Surrogate-model predictions

P6₃/mmc AuSn(101̄0)/Fm3̄m Ni(111) interface; surrogate r2SCAN+rVV10; interfacial work of separation 2.47 J/m2
I4/mmm Pt₂Si(100)/P3̄m1 PtSe₂(0001) interface; surrogate r2SCAN+rVV10; interfacial work of separation 1 J/m2
P4₂/mnm TaO₂(100)/I4/mmm In(110) interface; surrogate r2SCAN+rVV10; interfacial work of separation 0.47 J/m2
P2₁3 CoSi(100)/F4̄3m NbRuSb(100) interface; surrogate r2SCAN+rVV10 (remark: this method failed a lab check: work of separation); interfacial work of separation 2.85 J/m2
Rh(111)/LaInO₃(010) interface; surrogate r2SCAN+rVV10 (remark: this method failed a lab check: a work of adhesion's change between two substrates); interfacial work of separation 2.17 J/m2
R3̄m PtCoO₂(0001)/P6̄2m Pd₂Ge(101̄0) interface; surrogate r2SCAN+rVV10; interfacial work of separation 4.56 J/m2
I4₁/amd YSi₂(001)/R3̄m NaErS₂(101̄4) interface; surrogate r2SCAN+rVV10 (remark: this method failed a lab check: work of separation); interfacial work of separation 0.65 J/m2
Cmcm TaB(111) on Fm-3m Fe3Al(111); surrogate r2SCAN+rVV10; interfacial work of separation 4.45 J/m2
P-3m1 SrMg2Bi2(0001) on R-3c Fe2O3(0001); surrogate r2SCAN+rVV10; interfacial work of separation 2.46 J/m2
R-3m As(0001) on I4/mmm In(001); surrogate r2SCAN+rVV10; interfacial work of separation 0.52 J/m2
P21/c Bi2O3(010) on Fm-3m AgBr(100); surrogate r2SCAN+rVV10; interfacial work of separation 0.4 J/m2
Fm-3m Au(111) on Pm-3m Ni3Si(111); surrogate r2SCAN+rVV10; interfacial work of separation 2.77 J/m2